Estimated by a model fitted to DFT

crystal; functional; remark; work of separation per unit area [J m⁻²]
I4/mcm Ta2Ni(101)/Fm-3m tantalum carbide (100); ML-r²SCAN+rVV10; -; 4.08
Im-3m Ta(110) on P43212 Y2Ge2O7(001); ML-r²SCAN+rVV10; this method failed a lab check: work of separation; 2.36
I4/mcm pentamolybdenum trisilicide (100)/Pm-3m MgAu(110); ML-r²SCAN+rVV10; -; 2.69
P63/mmc zinc(0001)/R-3c alumina(0001); ML-r²SCAN+rVV10; this method failed a lab check: work of separation; 0.85
I4/mcm pentaniobium trisilicide (101)/Pnna bismuth tantalate (010); ML-r²SCAN+rVV10; this method failed a lab check: work of separation; 2.42
Fm-3m lanthanum monoselenide (100)/F-43m NiMnSb(110); ML-r²SCAN+rVV10; -; 1.49
Pm-3m CuAu3(110)/P63/mmc trititanium aluminide (0001); ML-r²SCAN+rVV10; -; 3.66
I4/m Ti4O5(001)/I4/mmm Sr4As2O(001); ML-r²SCAN+rVV10; this method failed a lab check: work of separation; 1.44
Pnma antimony selenide (100)/Fddd silver sulfate (011); ML-r²SCAN+rVV10; -; 0.47
Fd-3m LuIr2(111)/P63/mmc cobalt(10-11); ML-r²SCAN+rVV10; -; 4.11
P63/mmc niobium gallium carbide (0001)/Pm-3m LaZn(111); ML-r²SCAN+rVV10; -; 3.2
Fd-3m LaPt2(111) on Pm-3m Sc3InN(111); ML-r²SCAN+rVV10; -; 2.88